Surrogate-model predictions for real and hypothetical materials (not calculations)

formula & theory & remark & predicted Tauc gap [eV] \\
\hline
TiO₂-Ta₂O₅-Al₂O₃ glass (18.1 mol% Ta₂O₅ and 6.9 mol% Al₂O₃, balance TiO₂) & ML-r2SCAN with HSE06's shift & a learned potential made the glass; this method failed a lab check & 4.2 \\